Estimated by a model fitted to DFT

With ML-predicted r²SCAN+rVV10, we obtain for Heusler Co2MnSn (100) on a 2H-AgAlO2 (10-10) substrate (remark: this method failed a lab check: work of separation) a work of separation W_sep of 2.13 J m-2. With ML-predicted r²SCAN+rVV10, we obtain for tetragonal BaNb4O6 (001) on an orthorhombic Ta5B6 (111) substrate a work of separation W_sep of 1.89 J m-2. With ML-predicted r²SCAN+rVV10, we obtain for hexagonal Ti2AlC (0001) on a hexagonal MoTe2 (0001) substrate (remark: this method failed a lab check: work of separation) a work of separation W_sep of 2.13 J m-2. Calculations on orthorhombic RuGa2 (001) on a rhombohedral RbNdS2 (10-14) substrate with ML-predicted r²SCAN+rVV10 yield a work of separation W_sep of 0.87 J m-2. Calculations on cubic DyH2 (111) on an InSe (0001) [P-6m2] substrate with ML-predicted r²SCAN+rVV10 (remark: this method failed a lab check: work of separation) yield a work of separation W_sep of 0.74 J m-2. With ML-predicted r²SCAN+rVV10, we obtain for cubic C (100) on a monoclinic TiS3 (001) substrate a work of separation W_sep of 1.02 J m-2. Calculations on P6222 NbSi2(10-10) on C2/m Sc2Si2O7(010) with ML-predicted r²SCAN+rVV10 (remark: this method failed a lab check: work of separation) yield a work of separation W_sep of 1.75 J m-2. With ML-predicted r²SCAN+rVV10, we obtain for fcc Rh (111) on an α-SeO2 (100) substrate (remark: this method failed a lab check: work of separation) a work of separation W_sep of 0.92 J m-2. With ML-predicted r²SCAN+rVV10, we obtain for cubic MgAl2O4 (100) on a half-Heusler NbFeSb (100) substrate a work of separation W_sep of 2.1 J m-2. Calculations on Fm-3m Co2MnSi(110) on I4/m Ti4O5(101) with ML-predicted r²SCAN+rVV10 yield a work of separation W_sep of 3.15 J m-2. With ML-predicted r²SCAN+rVV10, we obtain for AuCu3-type TmIn3 (110) on an orthorhombic Ca3SiO (100) substrate (remark: this method failed a lab check: work of separation) a work of separation W_sep of 1.59 J m-2. With ML-predicted r²SCAN+rVV10, we obtain for P-3m1 HfSe2(0001) on I-42m Zr3GeO8(001) a work of separation W_sep of 0.25 J m-2. Calculations on the Tl (0001)/SiC (110) (zinc blende type) interface with ML-predicted r²SCAN+rVV10 (remark: this method failed its lab check) yield a work of separation W_sep of 1.22 J m-2. With ML-predicted r²SCAN+rVV10, we obtain for D03 LaMg3 (111) on a cubic Yb (110) substrate a work of separation W_sep of 1.47 J m-2. Calculations on fcc Au (100) on a monoclinic TiS3 (001) substrate with ML-predicted r²SCAN+rVV10 (remark: this method failed a lab check: work of separation) yield a work of separation W_sep of 0.71 J m-2. Calculations on Fd-3m ScNi2(110) on P213 PtAl(110) with ML-predicted r²SCAN+rVV10 yield a work of separation W_sep of 4.37 J m-2. With ML-predicted r²SCAN+rVV10, we obtain for tetragonal TiAl (110) on a cubic Si (111) substrate (remark: this method failed a lab check: work of separation) a work of separation W_sep of 2.77 J m-2. With ML-predicted r²SCAN+rVV10, we obtain for orthorhombic YGe (111) on a tetragonal ZnSnAs2 (110) substrate (remark: this method failed a lab check: work of separation) a work of separation W_sep of 1.43 J m-2. With ML-predicted r²SCAN+rVV10, we obtain for α-V3S (110) on a tetragonal TaMoN (001) substrate a work of separation W_sep of 3.08 J m-2. With ML-predicted r²SCAN+rVV10, we obtain for Heusler Co2MnGe (100) on a rutile RuO2 (110) substrate a work of separation W_sep of 3.29 J m-2. With ML-predicted r²SCAN+rVV10, we obtain for hcp Er (0001) on a hexagonal ZrB2 (0001) substrate a work of separation W_sep of 4.78 J m-2. With ML-predicted r²SCAN+rVV10, we obtain for cubic ScS (100) on a hexagonal Zr (10-10) substrate a work of separation W_sep of 1.92 J m-2. Calculations on fcc Au (110) on a zircon-type YVO4 (110) substrate with ML-predicted r²SCAN+rVV10 (remark: this method failed a lab check: work of separation) yield a work of separation W_sep of 0.69 J m-2. Calculations on tetragonal BaCu2O2 (100) on a cubic K2PdCl6 (111) substrate with ML-predicted r²SCAN+rVV10 yield a work of separation W_sep of 0.9 J m-2. With ML-predicted r²SCAN+rVV10, we obtain for tetragonal Mo5Ge3 (101) on a rhombohedral Zr3O (0001) substrate a work of separation W_sep of 4.23 J m-2. Calculations on F-43m SiGe(110) on P-4m2 Si3Ge(112) [diamond structure (110)] with ML-predicted r²SCAN+rVV10 yield a work of separation W_sep of 3.35 J m-2. Calculations on Im-3m Ta(111) on P63/mmc Er(0001) with ML-predicted r²SCAN+rVV10 yield a work of separation W_sep of 3.39 J m-2. Calculations on tetragonal InGaSb2 (001) [zincblende (100)] on a tetragonal PrOBr (001) substrate with ML-predicted r²SCAN+rVV10 yield a work of separation W_sep of 0.19 J m-2. With ML-predicted r²SCAN+rVV10, we obtain for rock-salt TbTe (100) on a defect chalcopyrite ZnAl2Te4 (100) substrate (remark: this method failed a lab check: work of separation) a work of separation W_sep of 0.54 J m-2. Calculations on cubic AlP (110) on a monoclinic PbTi3O7 (100) substrate with ML-predicted r²SCAN+rVV10 yield a work of separation W_sep of 1.16 J m-2. With ML-predicted r²SCAN+rVV10, we obtain for trigonal CaO2H2 (0001) on a cubic ZrO2 (111) substrate a work of separation W_sep of 0.54 J m-2. With ML-predicted r²SCAN+rVV10, we obtain for hexagonal WC (11-20) on a hexagonal Tb (0001) substrate a work of separation W_sep of 4.17 J m-2.